Predictions of a model fitted to DFT for real and hypothetical materials (not simulated directly):

Crystal & Theory & Remark & Schottky barrier Φ$_{n}$ [eV] \\
\hline
cubic ThO$_{2}$(110) contacted by orthorhombic Cu$_{3}$Ge(001) & ML-r2SCAN+rVV10 with HSE06 band edges & this method failed a lab check & 2.81 \\
cubic BeS(110) contacted by hexagonal LiPd(10$\bar{1}$1) & ML-r2SCAN+rVV10 with HSE06 band edges & this method failed a lab check & 1.45 \\